# Predictions of a model fitted to DFT for possibly hypothetical materials (not simulated directly)

orthorhombic Mg4Al2InAu (space group Pnnm); ML-r2SCAN meta-GGA; Poisson ratio 0.304
orthorhombic Rb3SbO4 (space group Pnma); ML-r2SCAN+rVV10; Poisson ratio 0.323
Hf3Zr2FePt5 (space group P4/mmm); ML-r2SCAN meta-GGA; Poisson ratio 0.372
tetragonal TaCrFe8Tc10 (space group P4/mmm); ML-r2SCAN meta-GGA; Poisson ratio 0.330
hexagonal BaPtTe (space group P-6m2); ML-r2SCAN+rVV10; Poisson ratio 0.306
InGa7S20 (space group Cc); ML-r2SCAN+rVV10; Poisson ratio 0.265
Y10Na10N2O4 (space group P21/c); ML-r2SCAN+rVV10; Poisson ratio 0.277
monoclinic Ca5SiGe3IrO5 (space group P21/m); ML-r2SCAN meta-GGA; Poisson ratio 0.264
La3MnIr2Sn3 (space group P-62m); ML-r2SCAN meta-GGA; Poisson ratio 0.305
orthorhombic TaW3V4 (space group Pmmm); ML-r2SCAN meta-GGA; Poisson ratio 0.387
triclinic Ba35ZnO36 (space group P1); ML-r2SCAN meta-GGA; Poisson ratio 0.302
cubic VRe2Mo (space group F-43m); ML-r2SCAN meta-GGA; Poisson ratio 0.316
LaSiHg (space group P-62m); ML-r2SCAN meta-GGA; Poisson ratio 0.285
cubic WAl2 (space group Fd-3m); ML-r2SCAN meta-GGA; Poisson ratio 0.247
tetragonal Sc2Te (space group I4/mmm); ML-r2SCAN meta-GGA; Poisson ratio 0.259
hexagonal YRu6As4 (space group P-6m2); ML-r2SCAN meta-GGA; Poisson ratio 0.305
monoclinic KBe2P3O10 (space group C2/c); ML-r2SCAN meta-GGA; Poisson ratio 0.206
monoclinic La8RhPd2 (space group C2/m); ML-r2SCAN meta-GGA; Poisson ratio 0.312
triclinic SrMgTi4Mn2O12 (space group P-1); ML-r2SCAN+U; Poisson ratio 0.292
monoclinic Ba6Ca6Ti2Cu4Ni5 (space group P2/m); ML-r2SCAN meta-GGA; Poisson ratio 0.302
tetragonal MgCu2Al (space group P4/mmm); ML-r2SCAN meta-GGA; Poisson ratio 0.274
orthorhombic SrNiScO3 (space group Cmcm); ML-r2SCAN meta-GGA; Poisson ratio 0.301
La3BiO6 (space group Cmc21); ML-r2SCAN meta-GGA; Poisson ratio 0.331
triclinic CuOBa (space group P-1); ML-r2SCAN meta-GGA; Poisson ratio 0.327
monoclinic HfF4 (space group P21/c); ML-r2SCAN meta-GGA; Poisson ratio 0.255
orthorhombic ZnP3 (space group Pmmn); ML-r2SCAN meta-GGA; Poisson ratio 0.227
monoclinic ZnAs2 (space group C2/c); ML-r2SCAN+rVV10; Poisson ratio 0.251
tetragonal HfGa2Ge (space group P4/mmm); ML-r2SCAN meta-GGA; Poisson ratio 0.352
C8H20N2O2Sn (space group Aea2); ML-r2SCAN+rVV10; Poisson ratio 0.292
orthorhombic Rh2ScSi (space group Cmcm); ML-r2SCAN meta-GGA; Poisson ratio 0.332
cubic NiMgPo (space group F-43m); ML-r2SCAN meta-GGA; Poisson ratio 0.284
monoclinic CaCoGe2O6 (space group C2/c); ML-r2SCAN meta-GGA; Poisson ratio 0.294